These calculated values have been blurred a little, so none is exact

Interstitial F next to interstitial H in monoclinic HfO2 [P21/c] was studied in approximate HSE06 hybrid DFT (remark: F_i–H_i can rearrange into a lower defect), where its transition level above valence band (+1/0) equals 1.29 eV.